Estimated by a model fitted to DFT

## 4H-CSi in #186, P_C-Ni_i pair
ML-hybrid DFT (HSE06) results
association energy (positive = bound) for neutral defects: 0.84 eV

## β-Ga2O3 in #12, Hf_Ga-Ni_i pair
ML-hybrid DFT (HSE06) results
association energy (positive = bound) for neutral defects: 0.05 eV

## Ge, N_Ge-Cl_i pair
ML-predicted hybrid DFT (HSE06) results
association energy (positive = bound) for neutral defects: 2.17 eV

## monoclinic HfO2 in #14, Cu_i-Li_i pair
estimated hybrid DFT (HSE06) results
association energy (positive = bound) for (Cu_i–Li_i)× formed from Cu_i′ + Li_i•: 0.67 eV

## rhombohedral AlLaO3, molybdenum diffusing interstitially, q = +3
surrogate DFT (r2SCAN) results
migration barrier: 2.09 eV

## GaN, Si_N-Cu_i pair
ML-estimated hybrid DFT (HSE06) results
association energy (positive = bound) for (Si_N–Cu_i)••• formed from Si_N• + Cu_i••: 0.05 eV

## low quartz (O2Si), Vac_O-N_i pair
ML-estimated hybrid DFT (HSE06) results
remark: shallow levels aren't counted
(+/0) level relative to the valence band maximum: 4.25 eV

## α-BeO, Fe_Be-Sr_Be pair
surrogate hybrid DFT (HSE06) results
association energy (positive = bound) for E_F at the VBM: -0.69 eV

## zinc-blende CdTe in F-43m, Hf on Cd's site next to interstitial Na
ML-predicted hybrid DFT (HSE06) results
remark: shallow levels aren't counted
(3+/+) level relative to the valence band maximum: 1.12 eV

## diamond cubic Si in Fd-3m, Al on Si's site next to Pd on Si's site
ML-predicted hybrid DFT (HSE06) results
remark: shallow levels aren't counted
(+/0) level relative to the valence band maximum: 0.38 eV

## SeZn, Be_Zn-Vac_Se pair
surrogate hybrid DFT (HSE06) results
association energy (positive = bound) for neutral defects: 0.1 eV

## rutile SnO2 in P42/mnm, Fe on Sn's site next to a vacancy of O
ML-predicted hybrid DFT (HSE06) results
association energy (positive = bound) for (Fe_Sn–Vac_O)••• formed from Fe_Sn• + Vac_O••: -0.43 eV

## monoclinic HfO4Zr in #7, Re_Zr-Re_Zr pair, alloy in an ordered configuration
ML-hybrid DFT (HSE06) results
remark: shallow levels aren't counted
(0/-) level's depth below the conduction band minimum: 1.13 eV

## α-Al2O3 in R-3c, Ti on Al's site next to interstitial Li
ML-hybrid DFT (HSE06) results
association energy (positive = bound) for (Ti_Al–Li_i)× formed from Ti_Al′ + Li_i•: 0.95 eV

## InP, Nb_In-Ni_i pair
estimated hybrid DFT (HSE06) results
association energy (positive = bound) for (Nb_In–Ni_i)• formed from Nb_In• + Ni_i×: 0.21 eV

## cubic BN in #216, Re_B-Ta_B pair
estimated hybrid DFT (HSE06) results
association energy (positive = bound) for neutral defects: 2.09 eV

## 2H-MoS2 in P63/mmc, P on S's site next to Si on Mo's site
surrogate hybrid DFT (HSE06) results
association energy (positive = bound) for (P_S–Si_Mo)× formed from P_S′ + Si_Mo× + h⁺: 0.63 eV

## GaSb, lutetium diffusing interstitially, q = +3
estimated DFT (r2SCAN) results
migration barrier: 1.48 eV

## beta-Si3N4 in P63/m, Sr on Si's site next to interstitial H
ML-hybrid DFT (HSE06) results
association energy (positive = bound) for neutral defects: 4.33 eV

## bixbyite O3Sc2, germanium diffusing interstitially, q = +2
ML-estimated DFT (r2SCAN) results
migration barrier: 1.54 eV

## hexagonal La2O3, S_O-Vac_O pair
ML-hybrid DFT (HSE06) results
association energy (positive = bound) for (S_O–Vac_O)•••• formed from S_O•• + Vac_O••: 0.13 eV

## monoclinic O2Zr, Co_i-F_i pair
ML-estimated hybrid DFT (HSE06) results
association energy (positive = bound) for (Co_i–F_i)•• formed from Co_i•• + F_i×: 0.75 eV

## MgO, Sn_Mg-Vac_Mg pair
surrogate hybrid DFT (HSE06) results
remark: shallow levels aren't counted
(+/0) level relative to the valence band maximum: 0.45 eV

## cubic CaF2, C_Ca-Cu_i pair
surrogate hybrid DFT (HSE06) results
association energy (positive = bound) for (C_Ca–Cu_i)′ formed from C_Ca′′ + Cu_i•: 3.39 eV